# Machine-learning estimates for known or invented materials (not first-principles results)

With ML-r²SCAN+U shifted to the HSE06 gap, we obtain for CoFeSnF6 (space group #102) a direct absorption at 589 nm of 0.0 per μm. With ML-r²SCAN+rVV10 shifted to the HSE06 gap, we obtain for Ra2HfS4 (space group #139) a direct absorption at 589 nm of 0.3 per μm. With ML-r²SCAN+rVV10 shifted to the HSE06 gap, we obtain for Ga8H12CaN2S2 (space group #15) a direct absorption at 589 nm of 0.0 per μm. Calculations on MnMoWO6 (space group #18) with ML-r²SCAN+U+rVV10 shifted to the HSE06 gap yield a direct absorption at 589 nm of 2.0 per μm. With ML-r²SCAN shifted to the HSE06 gap, we obtain for ordered SrBr1.5Cl0.5 (space group #44) a direct absorption at 589 nm of 0.0 per μm. With ML-r²SCAN+U shifted to the HSE06 gap, we obtain for MnLaCrO4 (space group #74) a direct absorption at 589 nm of 0.0 per μm. With ML-r²SCAN shifted to the HSE06 gap, we obtain for KTh2Si6N11 (space group #100) a direct absorption at 589 nm of 0.0 per μm. With ML-r²SCAN+U shifted to the HSE06 gap, we obtain for Sr2YCu2CoO7 (space group #69) a direct absorption at 589 nm of 0.0 per μm. Calculations on C16H19NO3Se (space group P1) with ML-r²SCAN+rVV10 shifted to the HSE06 gap yield a direct absorption at 589 nm of 0.0 per μm. Calculations on Fr4Cs2Ti3H6F12 (space group #12) with ML-r²SCAN shifted to the HSE06 gap yield a direct absorption at 589 nm of 0.0 per μm. Calculations on LiTaSiO5 (space group C2/c) with ML-r²SCAN shifted to the HSE06 gap yield a direct absorption at 589 nm of 0.0 per μm. With ML-r²SCAN+rVV10 shifted to the HSE06 gap, we obtain for CaMg2Te3 (space group Immm) a direct absorption at 589 nm of 0.0 per μm. Calculations on SrLaCrGeO6 (space group #216) with ML-r²SCAN+rVV10 shifted to the HSE06 gap yield a direct absorption at 589 nm of 0.0 per μm. With ML-r²SCAN shifted to the HSE06 gap, we obtain for Zr2In3GaAg4Se10 (space group Pnma) a direct absorption at 589 nm of 11.9 per μm. Calculations on Rb3NbH8 (space group #8) with ML-r²SCAN shifted to the HSE06 gap yield a direct absorption at 589 nm of 0.0 per μm. With ML-r²SCAN+rVV10 shifted to the HSE06 gap, we obtain for Ra2ClBrF2 (space group #99) a direct absorption at 589 nm of 0.0 per μm.